Machine-learning estimates, not calculations

Compound & Theory & Remark & Work of separation [J/m²] \\
\hline
CrSi2-type TaGe$_2$(0001) grown on trigonal HfSe$_2$(0001) & surrogate r²SCAN+rVV10 & this method failed a lab check: work of separation & 0.7 \\
body-centered cubic Li(100) grown on L12 ScRh$_3$(100) & surrogate r²SCAN+rVV10 & - & 3 \\
Pnnm NiSb2(010) on P4/mbm KAlF4(102) & surrogate r²SCAN+rVV10 & this method failed a lab check: work of separation & 0.2 \\
orthorhombic Sr$_2$Si(100) grown on orthorhombic Mg$_2$SiO$_4$(010) & surrogate r²SCAN+rVV10 & - & 1.8 \\